Within ML-r2SCAN meta-GGA, orthorhombic Ca₂LaAu₃ (Cmmm) is found to have a bare intraband plasma frequency ħω_p of 4.64 eV. hexagonal Ce₃Au₁₁B₄ (P6/mmm) was studied in ML-r2SCAN meta-GGA, where its bare intraband plasma frequency ħω_p equals 3.73 eV. Zr6P2Te (Amm2) was studied in ML-r2SCAN meta-GGA, where its bare intraband plasma frequency ħω_p equals 2.27 eV. orthorhombic Gd₃Mg₈Al₂GaNi₄ (Pmn2₁) was studied in ML-r2SCAN meta-GGA, where its bare intraband plasma frequency ħω_p equals 2.95 eV. cubic MgZr₈Al₅Co₂P₈ (P4̄3m) was studied in ML-r2SCAN meta-GGA, where its bare intraband plasma frequency ħω_p equals 2.13 eV. monoclinic Sc₆Pd₄Au₇ (C2/m) was studied in ML-r2SCAN meta-GGA, where its bare intraband plasma frequency ħω_p equals 3.45 eV. Ca3Co2 (R-3) was studied in ML-r2SCAN meta-GGA, where its bare intraband plasma frequency ħω_p equals 1.79 eV. orthorhombic CaNiSi₂ (Pnma) was studied in ML-r2SCAN meta-GGA, where its bare intraband plasma frequency ħω_p equals 3.14 eV.